Wherever a method is named below, the value is a machine-learned estimate of what it would give, not a calculation or measurement. Some random noise has been added.

Note that the ML-r2SCAN segregation energy per atom (most stable interface position minus a position inside the semiconductor) for the Gd3Si5 (AlB2 type with ordered vacancies)/Si(110) interface with Te on a host lattice site (remark: an idealized interface) is about -2.36 eV.
With ML-r2SCAN, the segregation energy (best interface site versus semiconductor bulk, negative values favour pile-up) for Mg on the Si sublattice at the plane of contact between NbGe2 and Si(110) (remark: an idealized interface) is -3.1 eV.
The ML-r2SCAN value of the minimum segregation energy (interface minus semiconductor interior, at the most favourable site) for an interstitial W atom at the buried interface of Yb3Ge5-covered Si(111) (remark: an idealized interface) is about -0.6 eV.
With ML-r2SCAN, the segregation energy (negative when the best interface site is more stable than a site inside the semiconductor) for TaC on Ge(110) with B substituting for Ge at the interface (remark: an idealized interface) is -0.3 eV.
Note that the ML-r2SCAN dopant segregation energy (best interface site relative to the semiconductor interior, negative if the interface is preferred) for the Ni3Ge (Cu3Au type)/Si(111) interface with one Ru atom in an interstitial position (remark: an idealized interface) is -1.5 eV.
With ML-r2SCAN, the segregation energy (negative when the best interface site is more stable than a site inside the semiconductor) for an interface between CaSi and Si(110) containing a substitutional Ge atom (remark: an idealized interface) is 0.0 eV.
At the ML-r2SCAN level, the segregation energy for an extra F atom between lattice sites at the interface that Si(110) forms with Ta (remark: an idealized interface) is about -1.3 eV.
